ML estimates for possibly hypothetical materials (not calculations).

ML-r2SCAN+rVV10 with HSE06 band edges run on film of Ca2Sn(100) (Pnma) on Ba2CaWO6(112) (I4/m) finished: valence band offset (Ca2Sn relative to Ba2CaWO6) = 4.29 eV
ML-r2SCAN+rVV10 run on P10H12O4S in P21 finished: formation energy per atom = -0.45 eV per atom
ML-r2SCAN run on Dy2YRu3 in P4/mmm finished: room-temperature resistivity = 7.5 μΩ-cm
ML-r2SCAN+rVV10 run on Mg2Al2Te5 in P-3m1, neutral Mg monovacancy (V_{Mg}), Mg-rich finished: E_form = 3.17 eV